Rough figures, taken from calculations and perturbed at random.

With approximate DFT-HSE06, the metastable trap depth Ec − Et (2-/3-) for the Si–La complex (Si_Hf–La_Hf) in monoclinic hafnium oxide (P21/c) (remark: some electrons of La_Hf–Si_Hf(-3) may be the host's own) is about 0.9 eV.
Here the Eb for EF at the VBM (isolated defects minus complex) for the Cl–Cl complex (Cl_O–Cl_O) in α-alumina (R-3c) is given by approximate DFT-HSE06 as about 0.17 eV.
Next is a-Ti0.33Si0.67/Si (contact sample 2, dopant: Al_Si, plane 3, site 4, NN: 4 Si), where approximate HSE06 with spin–orbit coupling puts the change in electron barrier height (ΔΦB,n) at about 0.57 eV.
We report the approximate r²SCAN+rVV10 with HSE06 band edges conduction-band edge of ZrSeS above that of SnS2 for a bilayer with ZrSeS on top of SnS2 as about 0.57 eV.
At the approximate DFT-HSE06 level, the highest TS energy among impurity hops for diffusion of the As_Te-V_Te complex in cadmium telluride (1+ charge state) is 1.34 eV.
The approximate PBE0 data give the trap level Et − Ev (1-/2-) for the vacancy–Ca complex (V_O–Ca_Y) in C-type yttrium oxide (remark: at or just beyond a band edge in HSE06) as about 6.44 eV.
In approximate DFT-r2SCAN, the E_seg (relative to bulk GaAs) associated with Al_Ga or Al_In at the In0.25Ga0.75As/GaAs(001) interface (0.78×10¹⁴ per cm²) is about -0.13 eV.
This section concerns the Sr–Ca complex (Sr_Hf–Ca_Hf) in monoclinic hafnium oxide (P21/c) (remark: the host may rearrange around Ca_Hf–Sr_Hf(-2); the host may rearrange around Ca_Hf(0)), whose Eb for (Ca_Hf–Sr_Hf) (q = -2) formed from Ca_Hf (q = 0) + Sr_Hf (q = -2) (isolated defects minus complex) in approximate DFT-r2SCAN is 1.10 eV.
As for a Σ27(115) copper grain boundary modeled in a 3-fold cell with the atom at the small-volume site removed, the segregation energy per defect with approximate DFT-r2SCAN comes out at about -0.02 eV.
Question: For the vacancy–La complex (V_O–La_Sr) in tetragonal strontium titanate (remark: sensitive to the host's soft mode; the perfect host can distort, which the reference lacks), what is the minimum energy found with respect to the nearest pair for charge +3 and defect–defect distance 4.84 Å in approximate DFT-r2SCAN? Answer: 0.1 eV.
In this work, the metastable trap level Et − Ev (2-/3-) for the vacancy–Mg complex (V_In–Mg_In) in bixbyite indium oxide (Ia-3) at the approximate DFT-HSE06 level is about 2.3 eV.
Density functional theory with approximate r²SCAN (VASP, relaxed, spin orbit: False) puts the E_seg (bulk → site) for a-Ti0.50Si0.50/Si (contact sample 4, dopant: In_Si, plane 2, site 2, NN: 4 Si) at about -1.28 eV.
[approximate DFT-HSE06] The E_seg (relative to bulk In0.5Ga0.5As) for Ge in place of Al, Ga or In at the interface of In0.5Al0.5As on In0.5Ga0.5As(001) (1.44×10¹⁴ per cm²) is about -0.1 eV.
